Within ML-r2SCAN+rVV10, glassy 46.6Ga2O3-22.9In2O3-30.5SnO2 (mol%) (remark: a learned potential made the glass) is found to have a Young's modulus of 119 GPa.

Within ML-HSE06, the point defect N_Ta in orthorhombic ThHfTa2N6 in Pmc2_1 (remark: further charges may be stable) is found to have a (0/-) thermodynamic transition level above the valence band edge of 1.22 eV.

amorphous Zr39Ir25Cu12Ta24 was studied in ML-r²SCAN (remark: a learned potential made the glass), where its formation energy per atom equals -0.34 eV atom⁻¹.

Pna21 MgSiN2(100) on I-42d CuGaSe2(101) was studied in ML-r2SCAN+rVV10 with HSE06 band edges, where its valence band lineup (MgSiN2 measured from CuGaSe2) equals -1.45 eV.

triclinic Zn5Ga10Ge5As6P14 in P1 was studied in ML-r²SCAN, where its formation energy from the elements equals -0.38 eV atom⁻¹.

Within ML-r2SCAN+rVV10, monoclinic In2HfBr4Cl2 in C2/m is found to have an electron effective mass m* of 1.26 m0.

Within ML-HSE06, amorphous Si13Sb10Se55S22 (remark: a learned potential made the glass) is found to have a predicted Eg excluding tail states of 2.26 eV.

Within ML-r2SCAN+rVV10 with HSE06 band edges, monolayer Bi2Te3 on In(001) (remark: this method failed a lab check) is found to have an n-type barrier height of -0.75 eV.